Ba1 F8 In2 (space group P-1) | ML-r2SCAN | mean lattice thermal conductivity with one isotope of each element at 300 K by the Boltzmann equation in r2SCAN: 2.07 W/(m K)
P3 Sb1 Sn2 Zn2 (space group C2) | ML-r2SCAN+rVV10 | mean lattice thermal conductivity with one isotope of each element at 300 K by the Boltzmann equation in r2SCAN: 21.0 W/(m K)
NaMgF3 (sodium magnesium trifluoride) (space group Pm-3m), calculated at 300 K | ML-r2SCAN | isotopically pure lattice thermal conductivity: 3.6 W/(m K)
Ba2 Li2 O13 Si5 (space group P-1) | ML-r2SCAN | mean lattice thermal conductivity with one isotope of each element at 300 K by the Boltzmann equation in r2SCAN: 1.55 W/(m K)
Ag2 Cu1 F12 Mg1 (space group P2_12_12_1), calculated at 300 K | ML-r2SCAN | isotopically pure lattice thermal conductivity: 2.14 W/(m K)
Ge1 Sn3 Te4 (space group R3m), calculated at 300 K | ML-r2SCAN+rVV10 | isotopically pure lattice thermal conductivity: 1.89 W/(m K)
Ba3 In1 La2 Nb1 O10 (space group R3m), calculated at 300 K | ML-r2SCAN | isotopically pure lattice thermal conductivity: 1.48 W/(m K)
B6 N1 Te1 (space group Amm2), calculated at 300 K | ML-r2SCAN | isotopically pure lattice thermal conductivity: 81 W/(m K)
Fr3Li2AlGe2S8 (space group P1), temperature: 300 | ML-r2SCAN | mean lattice thermal conductivity with one isotope of each element at 300 K by the Boltzmann equation in r2SCAN: 0.55 W/(m K)
PdC2N4H2 (space group Pnnm), calculated at 300 K | ML-r2SCAN | isotopically pure lattice thermal conductivity: 4.3 W/(m K)
Ag2 Ga2 Si3 Te1 (space group C2) | ML-r2SCAN | mean lattice thermal conductivity with one isotope of each element at 300 K by the Boltzmann equation in r2SCAN: 1.71 W/(m K)
Ca1 N1 Sb1 Th1 (space group P4/nmm), temperature: 300 | ML-r2SCAN | mean lattice thermal conductivity with one isotope of each element at 300 K by the Boltzmann equation in r2SCAN: 5.8 W/(m K)
K5GeP3 (space group P21/c), temperature: 300 | ML-r2SCAN+rVV10 | mean lattice thermal conductivity with one isotope of each element at 300 K by the Boltzmann equation in r2SCAN: 0.63 W/(m K)
As2 Mn1 O8 Pd2 (space group Fddd), calculated at 300 K | ML-r2SCAN | isotopically pure lattice thermal conductivity: 6.0 W/(m K)
Cu1 Sc1 Se3 Sr1 (space group P2_1/m), calculated at 300 K | ML-r2SCAN | isotopically pure lattice thermal conductivity: 2.05 W/(m K)
Ba2RhNbO6 (space group Fm-3m), at 300 K | ML-r2SCAN | isotopically pure lattice thermal conductivity: 9.9 W/(m K)
Al6 Mg4 O12 Te1 (space group I-43m) | ML-r2SCAN | mean lattice thermal conductivity with one isotope of each element at 300 K by the Boltzmann equation in r2SCAN: 11.6 W/(m K)
Li3 Sb1 Se3 (space group R3c), calculated at 300 K | ML-r2SCAN | isotopically pure lattice thermal conductivity: 1.23 W/(m K)
Al2 Ba1 Ga2 Se8 Sn1 (space group I422), calculated at 300 K | ML-r2SCAN+rVV10 | isotopically pure lattice thermal conductivity: 0.88 W/(m K)
Ga4O3(AsO4)2 (space group R32), temperature: 300 | ML-r2SCAN+D4 | mean lattice thermal conductivity with one isotope of each element at 300 K by the Boltzmann equation in r2SCAN: 3.6 W/(m K)
Li8 O6 Rh1 (space group R-3), calculated at 300 K | ML-r2SCAN | isotopically pure lattice thermal conductivity: 4.9 W/(m K)
Na4CaMgZn2P4 (space group C2), at 300 K | ML-r2SCAN | isotopically pure lattice thermal conductivity: 1.72 W/(m K)
Ge2 P2 S6 (space group R3), calculated at 300 K | ML-r2SCAN | isotopically pure lattice thermal conductivity: 1.16 W/(m K)
Ag3 C6 Cd1 N6 Rb1 (space group P312), temperature: 300 | ML-r2SCAN | mean lattice thermal conductivity with one isotope of each element at 300 K by the Boltzmann equation in r2SCAN: 0.90 W/(m K)
BaTi2O5 (BT2) (space group Pnma) | ML-r2SCAN | mean lattice thermal conductivity with one isotope of each element at 300 K by the Boltzmann equation in r2SCAN: 4.0 W/(m K)
O6 Pt1 Rb2 Te1 (space group P-31c), calculated at 300 K | ML-r2SCAN | isotopically pure lattice thermal conductivity: 6.6 W/(m K)
Al1 K3 O18 Sc2 Si6 (space group P-1) | ML-r2SCAN | mean lattice thermal conductivity with one isotope of each element at 300 K by the Boltzmann equation in r2SCAN: 2.41 W/(m K)
CaFe2O4 (monocalcium ferrite) (space group Cmcm), calculated at 300 K | ML-r2SCAN+U | isotopically pure lattice thermal conductivity: 5.8 W/(m K)
N11 Si3 Sm3 Sn3 (space group Cc) | ML-r2SCAN | mean lattice thermal conductivity with one isotope of each element at 300 K by the Boltzmann equation in r2SCAN: 2.02 W/(m K)
Co1 Ga1 S3 (space group P2_1/c), calculated at 300 K | ML-r2SCAN+rVV10 | isotopically pure lattice thermal conductivity: 9.5 W/(m K)
Mg1 Nd2 O6 Pt1 (space group P-1), calculated at 300 K | ML-r2SCAN | isotopically pure lattice thermal conductivity: 4.5 W/(m K)
Ca1 Mn3 O6 (space group P42_12), calculated at 300 K | ML-r2SCAN | isotopically pure lattice thermal conductivity: 7.8 W/(m K)